These notes report only estimates from a machine-learned model of what the named methods would give, not calculations or measurements. Some random noise has been added.

The predicted binding energy (drop in energy from two distant neutral defects to one neutral pair) for Pd at an interstitial site immediately neighbouring Se substituting for Si in SiGe, ordered as zinc blende (the real alloy is random), using surrogate HSE06, is 1.1 eV.
According to surrogate r2SCAN+rVV10, the separation energy per unit area (after relaxation, impurity kept on the side that minimizes the energy) for Cu(111) in contact with LaGaO3(100) (orthorhombic perovskite structure) across an interface containing 3.1e14 S atoms per square centimetre (remark: this method failed a lab check: a work of adhesion's change between two substrates) equals 1.0 J/m².
[surrogate HSE06] The pair stabilization energy (energy saved by combining two neutral defects into a neutral complex) for a defect pair in AlN with one Sc atom in an interstitial position next to substitutional B on the Al site is about 2.2 eV.
Property: relaxed interfacial work of separation; system: Ru(0001) on Ga-ended Ti2GaC(0001) (211 MAX structure) with 10.6 atoms of S per square nanometre trapped beneath the film (remark: not checked against measurements); surrogate r2SCAN value: 0.7 J/m².
